ML-DFT (r2SCAN) predicts that NaSbF6 (Fm-3m) has an effective mass (holes) of 13 m_e.